Estimates from a network trained on simulations for materials that may not exist (not simulated directly).

At the ML-r²SCAN+rVV10 level, trigonal SrTa$_{2}$Te$_{6}$ in No. 162 shows a hole eff. mass (ab plane) of 0.60 m₀. At the ML-r²SCAN + spin-orbit coupling level, LiLa2SbS5 in Pnma shows a spin splitting of the conduction band of 0.0 meV. According to ML-r²SCAN, triclinic MoGeO$_{4}$(SO$_{4}$) in No. 1 has a density of states effective mass for electrons of 8.0 m₀. At the ML-r²SCAN shifted to the HSE06 gap level, trigonal Rb$_{3}$LaSb$_{2}$O$_{6}$ in No. 164 shows a birefringence Δn at 589 nm of 0.079. At the ML-r²SCAN+rVV10 level, a-Si–N (34 at.% Si and 66 at.% N, 2.332 g/cm3) (remark: a learned potential made the glass) shows a bond length (mean) of 1.679 angstrom. At the ML-r²SCAN level, Ac2CrO6 in C2/c shows a splitting between the lowest CB and the next like-spin CB of 0.01 eV. According to ML-r²SCAN, Sc4Ti2NbAsRh8 in Pnma has a 11 component of the elastic stiffness tensor in Voigt notation of 245 GPa. At the ML-r²SCAN level, triclinic Ba$_{2}$Na$_{2}$Co$_{3}$C$_{6}$S$_{6}$N$_{8}$ in No. 1 shows a D$_{calc}$ of 2.79 g/cm³. According to ML-r²SCAN, SrAcBiS4 in Cmcm has a cohesive energy of the solid of 4.50 eV atom⁻¹. According to ML-r²SCAN+U shifted to the HSE06 gap, tetragonal Zn$_{3}$Ge$_{3}$AsP$_{2}$O$_{15}$ in No. 129 has a reciprocal dispersive power of 26.5. According to ML-r²SCAN, tetragonal Hf$_{5}$Mn$_{4}$Ir in No. 123 has a hyperbolic bandwidth of 0.000 eV. At the ML-r²SCAN level, tetragonal Ti$_{12}$Al$_{2}$ZnFe$_{15}$ in No. 123 shows a 33 component of the elastic stiffness tensor in Voigt notation of 398 GPa. According to ML-r²SCAN, hexagonal ScBeGa$_{2}$Cu$_{2}$Ni in No. 187 has a 633 nm reflectance of 52.8 %. At the ML-r²SCAN+rVV10 level, kesterite Cu$_{2}$BeSnSe$_{4}$ shows a cell volume per atom of 21.3 A^3/atom. At the ML-r²SCAN+U level, triclinic Cs$_{9}$Ti$_{6}$Co$_{7}$O$_{27}$ in No. 2 shows an E(lowest non-FM order) − E(FM) of -130 meV per magnetic atom. According to ML-r²SCAN, monoclinic Na$_{2}$CaBe(PO$_{4}$)$_{2}$ in No. 14 has a r2SCAN band gap without spin-orbit coupling of 6.15 eV.